Neural-network predictions for real and hypothetical materials

According to ML-r²SCAN with hybrid band edges, the a-La0.9Hf0.1O1.13N0.28/single-layer MoTe2 interface (remark: a learned potential made the glass; this method failed a lab check) has a CBO (insulator minus the semiconductor) of 2.46 eV.
At the ML-r²SCAN with hybrid band edges level, the a-Hf0.7Ta0.3O2.15/single-layer WS2 interface (remark: a learned potential made the glass; this method failed a lab check) shows a CBO (insulator minus the semiconductor) of 1.39 eV.
At the ML-r²SCAN with hybrid band edges level, the a-Sn0.9La0.1O1.95/GaN interface (remark: a learned potential made the glass; this method failed a lab check) shows a CBO (insulator minus the semiconductor) of -0.99 eV.
According to ML-r²SCAN with hybrid band edges, the a-Be0.7Hf0.3O1.3/GaN interface (remark: a learned potential made the glass; this method failed a lab check) has a CBO (insulator minus the semiconductor) of 2.47 eV.
At the ML-r²SCAN with hybrid band edges level, the a-Hf0.9Ti0.1O2/single-layer MoSe2 interface (remark: a learned potential made the glass; this method failed a lab check) shows a CBO (insulator minus the semiconductor) of 1.52 eV.
According to ML-r²SCAN with hybrid band edges, the a-Zr0.6Tb0.4O1.8/SiGe3 interface (remark: a learned potential made the glass; this method failed a lab check; 4f levels left out) has a CBO (insulator minus the semiconductor) of 2.10 eV.
According to ML-r²SCAN with hybrid band edges, the a-Ga0.9Sc0.1O1.5/SiGe3 interface (remark: a learned potential made the glass; this method failed a lab check) has a CBO (insulator minus the semiconductor) of 0.24 eV.
According to ML-r²SCAN with hybrid band edges, amorphous Sc0.7La0.3O1.5 on InP (remark: a learned potential made the glass; this method failed a lab check) has a CBO (insulator minus the semiconductor) of 2.60 eV.
At the ML-r²SCAN with hybrid band edges level, the a-Dy0.7Ga0.3O0.91N0.39/single-layer MoS2 interface (remark: a learned potential made the glass; this method failed a lab check; 4f levels left out) shows a CBO (insulator minus the semiconductor) of 2.36 eV.
At the ML-r²SCAN with hybrid band edges level, the a-La0.8Y0.2O1.5/single-layer MoSe2 interface (remark: a learned potential made the glass; this method failed a lab check) shows a CBO (insulator minus the semiconductor) of 3.37 eV.
According to ML-r²SCAN with hybrid band edges, amorphous La0.9Sr0.1O1.45 on monolayer WS2 (remark: a learned potential made the glass; this method failed a lab check) has a CBO (insulator minus the semiconductor) of 3.41 eV.
According to ML-r²SCAN with hybrid band edges, the a-AlErO3/Si interface (remark: a learned potential made the glass; this method failed a lab check; 4f levels left out) has a CBO (insulator minus the semiconductor) of 1.71 eV.
According to ML-r²SCAN with hybrid band edges, the a-Hf0.8Mg0.2O1.1N0.47/4H-SiC interface (remark: a learned potential made the glass; this method failed a lab check) has a CBO (insulator minus the semiconductor) of 0.22 eV.
According to ML-r²SCAN with hybrid band edges, the a-GaYO3/SiGe interface (remark: a learned potential made the glass; this method failed a lab check) has a CBO (insulator minus the semiconductor) of 1.09 eV.
At the ML-r²SCAN with hybrid band edges level, amorphous Al0.5Sr0.5O0.76N0.33 on 4H-SiC (remark: a learned potential made the glass; this method failed a lab check) shows a CBO (insulator minus the semiconductor) of 0.04 eV.
According to ML-r²SCAN with hybrid band edges, the a-Ca0.5Ti0.5O1.29N0.14/4H-SiC interface (remark: a learned potential made the glass; this method failed a lab check) has a CBO (insulator minus the semiconductor) of -0.26 eV.
At the ML-r²SCAN with hybrid band edges level, the a-Ti0.6Hf0.4O1.45N0.36/Ge interface (remark: a learned potential made the glass; this method failed a lab check) shows a CBO (insulator minus the semiconductor) of 1.14 eV.
According to ML-r²SCAN with hybrid band edges, the a-Mg0.7Hf0.3O1.3/single-layer WSe2 interface (remark: a learned potential made the glass; this method failed a lab check) has a CBO (insulator minus the semiconductor) of 2.32 eV.
At the ML-r²SCAN with hybrid band edges level, the a-Tm2Ti2O7/GaN interface (remark: a learned potential made the glass; this method failed a lab check; 4f levels left out) shows a CBO (insulator minus the semiconductor) of 1.01 eV.
According to ML-r²SCAN with hybrid band edges, the a-Si0.7P0.3O2.15/Ge interface (remark: a learned potential made the glass; this method failed a lab check) has a CBO (insulator minus the semiconductor) of 4.42 eV.
According to ML-r²SCAN with hybrid band edges, the a-Nb0.6Si0.4O2.3/InP interface (remark: a learned potential made the glass; this method failed a lab check) has a CBO (insulator minus the semiconductor) of 1.60 eV.
At the ML-r²SCAN with hybrid band edges level, the a-Ti0.8Mg0.2O1.8/Ge7Sn interface (remark: a learned potential made the glass; this method failed a lab check) shows a CBO (insulator minus the semiconductor) of 1.70 eV.
At the ML-r²SCAN with hybrid band edges level, the a-ScO1.29N0.14/In2AsP interface (remark: a learned potential made the glass; this method failed a lab check) shows a CBO (insulator minus the semiconductor) of 2.75 eV.
At the ML-r²SCAN with hybrid band edges level, the a-Mg0.6Hf0.4O1.4/GaN interface (remark: a learned potential made the glass; this method failed a lab check) shows a CBO (insulator minus the semiconductor) of 1.58 eV.